Estimates from a network trained on simulations for possibly hypothetical materials (not first-principles results)

According to ML-r²SCAN, Sn4Zn3 (I4/mmm) has a lowest unscreened intraband plasma energy over electric-field directions of 7.64 eV.
At the ML-r²SCAN level, Cl2Ga3Au (Pmm2) shows a lowest unscreened intraband plasma energy over electric-field directions of 1.06 eV.
According to ML-r²SCAN, Te2NbAl (Cmcm) has a lowest unscreened intraband plasma energy over electric-field directions of 1.17 eV.
According to ML-r²SCAN, Zn6Al9Mg2Ca (C2/m) has a lowest unscreened intraband plasma energy over electric-field directions of 4.82 eV.
According to ML-r²SCAN, NiMoP2 (Pnma) has a lowest unscreened intraband plasma energy over electric-field directions of 2.37 eV.
At the ML-r²SCAN level, Fe3Ir2Ca3 (Cmcm) shows a lowest unscreened intraband plasma energy over electric-field directions of 1.60 eV.
According to ML-r2SCAN+rVV10, La8As3Te3S (R-3m) has a lowest unscreened intraband plasma energy over electric-field directions of 1.71 eV.
At the ML-r²SCAN level, Ta2CuCo (Amm2) shows a lowest unscreened intraband plasma energy over electric-field directions of 2.32 eV.